## a-(TiO₂)₀.₅₄₇(La₂O₃)₀.₁₆₃(HfO₂)₀.₂₉₁
ML-r²SCAN+rVV10 results
remark: a learned potential made the glass
density: 6.08 g/cm³

## a-Si₀.₆₈B₀.₂₇Zr₀.₀₅O₁.₅N₀.₂₄
ML-r²SCAN+rVV10 results
remark: a learned potential made the glass
density: 2.35 g/cm³

## amorphous Ba51Al49 oxynitride with 18% N
ML-r²SCAN+rVV10 results
remark: a learned potential made the glass
density: 4.59 g/cm³

## a-Sn₇Ge₆₆Sb₅Te₂₂ (at.%)
ML-r²SCAN+rVV10 results
remark: a learned potential made the glass
density: 5.55 g/cm³

## amorphous Mg62Hf38 oxide
ML-r²SCAN+rVV10 results
remark: a learned potential made the glass
density: 6.19 g/cm³

## Fe₈₅Sc₃B₁₂ metallic glass (at.%)
ML-DFT-r2SCAN results
remark: a learned potential made the glass
density: 7.26 g/cm³

## a-Si₀.₇₂B₀.₂₂Mg₀.₀₆O₁.₄₂N₀.₂₇
ML-r²SCAN+rVV10 results
remark: a learned potential made the glass
density: 2.29 g/cm³

## Co₈₂Si₇B₁₁ metallic glass (at.%)
ML-DFT-r2SCAN results
remark: a learned potential made the glass
density: 8.30 g/cm³

## a-HfO₂–TeO₂–GeO₂ (49 mol% HfO₂, 32 mol% TeO₂, 19 mol% GeO₂)
ML-r²SCAN+rVV10 results
remark: a learned potential made the glass
density: 6.83 g/cm³

## a-Si₀.₆₅Al₀.₃₅O₀.₉₇N₀.₅₇
ML-r²SCAN+rVV10 results
remark: a learned potential made the glass
density: 2.83 g/cm³

## a-Ge₁₅Sb₉Te₇₆ (at.%)
ML-r²SCAN+rVV10 results
remark: a learned potential made the glass
density: 5.60 g/cm³

## Ti₄₇Cu₃₃Ir₁₅Fe₅ metallic glass (at.%)
ML-DFT-r2SCAN results
remark: a learned potential made the glass
density: 8.57 g/cm³

## Ca₅₇Hf₄₃ metallic glass (at.%)
ML-DFT-r2SCAN results
remark: a learned potential made the glass
density: 4.88 g/cm³

## a-(SrO)₀.₅₇₆(ZrO₂)₀.₂₉₄(Al₂O₃)₀.₁₃
ML-r²SCAN+rVV10 results
remark: a learned potential made the glass
density: 4.38 g/cm³

## a-(TeO₂)₀.₈₈(BaO)₀.₁₂
ML-r²SCAN+rVV10 results
remark: a learned potential made the glass
density: 5.54 g/cm³

## amorphous Te53Se20Ti16Zr11 oxide
ML-r²SCAN+rVV10 results
remark: a learned potential made the glass
density: 5.01 g/cm³

## amorphous Al55B28Ga17 oxide
ML-r²SCAN+rVV10 results
remark: a learned potential made the glass
density: 3.23 g/cm³

## a-In₂₈Te₃₁Se₄₁ (at.%)
ML-r²SCAN+rVV10 results
remark: a learned potential made the glass
density: 5.53 g/cm³

## amorphous P19Y81
ML-r²SCAN+rVV10 results
remark: a learned potential made the glass
density: 4.50 g/cm³

## amorphous Ga67Zr21In12 oxide
ML-r²SCAN+rVV10 results
remark: a learned potential made the glass
density: 5.47 g/cm³

## amorphous In38Sn27Ni22Zn13 oxide
ML-r²SCAN+rVV10 results
remark: a learned potential made the glass
density: 6.52 g/cm³

## a-(SiO₂)₀.₇₄₃(SnO₂)₀.₂₀₉(Sc₂O₃)₀.₀₄₇
ML-r²SCAN+rVV10 results
remark: a learned potential made the glass
density: 3.10 g/cm³

## Co₉₅B₅ metallic glass (at.%)
ML-DFT-r2SCAN results
remark: a learned potential made the glass
density: 8.76 g/cm³

## a-Y₂O₃–Ga₂O₃ (56 mol% Y₂O₃, 44 mol% Ga₂O₃)
ML-r²SCAN+rVV10 results
remark: a learned potential made the glass
density: 5.17 g/cm³

## amorphous Hf72Mg23Zr5 oxide
ML-r²SCAN+rVV10 results
remark: a learned potential made the glass
density: 8.29 g/cm³

## a-Ge₆₁Sb₁₆Se₂₃ (at.%)
ML-r²SCAN+rVV10 results
remark: a learned potential made the glass
density: 5.24 g/cm³

## amorphous Mg84La16 oxide
ML-r²SCAN+rVV10 results
remark: a learned potential made the glass
density: 3.78 g/cm³

## Zr₅₃Fe₂₄Hf₂₃ metallic glass (at.%)
ML-DFT-r2SCAN results
remark: a learned potential made the glass
density: 8.62 g/cm³

## Zr₄₆Ti₃₈Ni₁₆ metallic glass (at.%)
ML-DFT-r2SCAN results
remark: a learned potential made the glass
density: 6.13 g/cm³

## amorphous Al89Ni8Si3 oxide
ML-r²SCAN+rVV10 results
remark: a learned potential made the glass
density: 3.29 g/cm³

## amorphous Ge60Si18Te14La8 oxide
ML-r²SCAN+rVV10 results
remark: a learned potential made the glass
density: 4.10 g/cm³

## a-(ZnO)₀.₆₃₃(La₂O₃)₀.₁₁₁(HfO₂)₀.₁₇₈(GeO₂)₀.₀₇₈
ML-r²SCAN+rVV10 results
remark: a learned potential made the glass
density: 6.45 g/cm³